Estimates, from a fitted model

ML-estimated enthalpy of formation [eV atom⁻¹]
PdSi₂ -0.33
KAu₂O₂F₃ -1.16
GdSc₃O₆ -3.90
Li₁₄Ti₃CrO₁₆ -2.54
Eu5Si3 -0.67
Fe₂Mn₂O₇ -1.78
DyFO -4.22
Zr₄CdCu₃S₁₂ -1.28